Task: estimate the ML-r2SCAN+U result for trigonal Fe$_{4}$V$_{2}$O$_{9}$ (iron vanadium oxide) in P$\bar{3}$c1.
Answer: phonon free energy at 1000 K -202 meV/atom

Q: What does ML-r²SCAN give for orthorhombic Dy-Pt-Cu compound Dy$_{3}$Pt$_{2}$Cu$_{9}$ in Immm?
A: The ε″ (interband, 1 eV) is 41.

Task: estimate the ML-r2SCAN+rVV10 result for Fm-3m ScN(100) on R-3m RbErO2(0001).
Answer: interface dipole 2.1 eV

Q: What does ML-r²SCAN give for orthorhombic AgPa$_{3}$O$_{8}$ (silver protactinium oxide) in Immm?
A: The e⁻ polaron eff. mass is 10 m_0.

Task: estimate the ML-r2SCAN+rVV10 and r2SCAN result for rhombohedral WSeS in R3m.
Answer: average ħω_LO 34 meV

Task: estimate the ML-r²SCAN result for monoclinic Cd$_{2}$P$_{2}$O$_{7}$ in C2/m (absolute temperature 300 K).
Answer: thermal diffusivity α (lattice only) 1.2 mm²/s

Q: What does ML-r²SCAN give for AgBeGaSe3 in Cm?
A: The largest longitudinal piezoelectric modulus d is 2 pC/N.

Task: estimate the ML-r²SCAN result for tetragonal Pr-Cr-Al compound PrCr$_{4}$Al$_{8}$ in I4/mmm.
Answer: maximum Drude plasma frequency 2.4 eV

Q: What does ML-r²SCAN give for tetragonal Ta-Fe-Ni-Pt compound Ta$_{5}$Fe$_{5}$Ni$_{2}$Pt$_{2}$ in I$\bar{4}$m2?
A: The unscreened Drude plasma frequency ħω_p is 2.6 eV.

Q: What does ML-r2SCAN+rVV10 give for orthorhombic Th-Pd-Fe compound ThPd$_{2}$Fe in Pnma?
A: The density is 11 g/cm3.

Q: What does ML-r2SCAN+U+rVV10 give for monoclinic InVBr$_{2}$Cl in P2$_{1}$/m?
A: The predicted smallest direct band-gap energy E$_{g}$,dir is 2.3 eV.

Task: estimate the ML-r2SCAN shifted to the HSE06 gap result for trigonal Al$_{2}$HfGeO$_{6}$ in P$\bar{3}$1m.
Answer: n$_{o}$(589 nm) 2.0